Q: What does ML-r²SCAN with HSE06's shift give for La0.81Si0.19O0.64N0.64 glass (remark: a learned potential made the glass; this method failed a lab check)?
A: The predicted Tauc gap energy ET is 2.98 eV.

Q: What does ML-r²SCAN+rVV10 give for Tl3SeCl7 (No. 156)?
A: The electron effective mass is 0.75 m₀.

Task: estimate the ML-r²SCAN+rVV10 result for HgGeHS3 (P21).
Answer: valence-band hole effective mass 1.68 m₀

Task: estimate the ML-HSEsol result for SbSI7 (Pc).
Answer: high-frequency relative permittivity 5.81